Estimated by a model fitted to DFT

{"formula": "cubic MgPd (110) on a tetragonal AgGaTe2 (101) substrate", "xc": "ML-estimated r2SCAN+rVV10", "remark": "this method failed a lab check: work of separation", "work of separation [J/m2]": 1.31}
{"formula": "hexagonal Ti (10-10) on a tetragonal BaTiO3 (210) substrate", "xc": "ML-estimated r2SCAN+rVV10", "remark": "this method failed a lab check: work of separation", "work of separation [J/m2]": 3}
{"formula": "Pnma Co2Si(001) on Fm-3m Th(110)", "xc": "ML-estimated r2SCAN+rVV10", "work of separation [J/m2]": 3.8}
{"formula": "Fm-3m DyH2(110) on Pm-3n Nb3Te(100)", "xc": "ML-estimated r2SCAN+rVV10", "work of separation [J/m2]": 2.31}
{"formula": "cubic ScAl3 (110) on a hexagonal NbN (10-10) substrate", "xc": "ML-estimated r2SCAN+rVV10", "work of separation [J/m2]": 2.77}
{"formula": "P4/mmm CoPt(001) on Pnnm OsAs2(101)", "xc": "ML-estimated r2SCAN+rVV10", "remark": "this method failed a lab check: work of separation", "work of separation [J/m2]": 3.24}
{"formula": "hexagonal MoN (10-10) on a tetragonal Mo2B (001) substrate", "xc": "ML-estimated r2SCAN+rVV10", "work of separation [J/m2]": 5.18}
{"formula": "CoAl(110) on MgO(110) (rock salt structure)", "xc": "ML-estimated r2SCAN+rVV10", "remark": "this method failed a lab check: a work of adhesion's change between two substrates", "work of separation [J/m2]": 2.08}